ML-r2SCAN meta-GGA gives BiSrO2F (P21/m) (temperature: 300 K) a median phonon lifetime (heat-carrying modes) of 9 ps.
ML-r2SCAN meta-GGA predicts that BaLa2Sc2O7 (P42/mnm) (at 300 K) has a median phonon lifetime (heat-carrying modes) of 13 ps.
ML-r2SCAN+U gives BaZn2O4 (P4122) (temperature: 300 K) a median phonon lifetime (heat-carrying modes) of 12 ps.
ML-r2SCAN+rVV10 gives GeS2 (P63mc) (temperature: 300 K) a median phonon lifetime (heat-carrying modes) of 9 ps.
ML-r2SCAN meta-GGA predicts that TiMnV2O8 (P21/m) (temperature: 300 K) has a median phonon lifetime (heat-carrying modes) of 5 ps.
ML-r2SCAN+rVV10 predicts that P3H12C6NO8 (P-1) (temperature: 300 K) has a median phonon lifetime (heat-carrying modes) of 3.8 ps.
ML-r2SCAN meta-GGA predicts that Sn2YSrP3O14 (P-1) (temperature: 300 K) has a median phonon lifetime (heat-carrying modes) of 4 ps.
ML-r2SCAN meta-GGA predicts that GeLi2S4 (Cm) (temperature: 300 K) has a median phonon lifetime (heat-carrying modes) of 8 ps.
ML-r2SCAN+rVV10 gives Sn2As3I (C2/c) (temperature: 300 K) a median phonon lifetime (heat-carrying modes) of 15 ps.
ML-r2SCAN meta-GGA predicts that Au2Lu8O13 (P-3m1) (temperature: 300 K) has a median phonon lifetime (heat-carrying modes) of 13 ps.
ML-r2SCAN+rVV10 predicts that Pb2AcPaSe6 (R3) (at 300 K) has a median phonon lifetime (heat-carrying modes) of 14 ps.
ML-r2SCAN meta-GGA predicts that CsKSi2O5 (P21) (temperature: 300 K) has a median phonon lifetime (heat-carrying modes) of 1.1 ps.
ML-r2SCAN meta-GGA predicts that BeRb2F4 (P21/c) (temperature: 300 K) has a median phonon lifetime (heat-carrying modes) of 3.0 ps.
ML-r2SCAN+rVV10 gives Al5P3S3 (Pmm2) (temperature: 300 K) a median phonon lifetime (heat-carrying modes) of 36 ps.
ML-r2SCAN+rVV10 gives CaY2ZrTe6 (C2/m) (at 300 K) a median phonon lifetime (heat-carrying modes) of 17 ps.
ML-r2SCAN meta-GGA gives Sc2CdS4 (Fd-3m) (temperature: 300 K) a median phonon lifetime (heat-carrying modes) of 38 ps.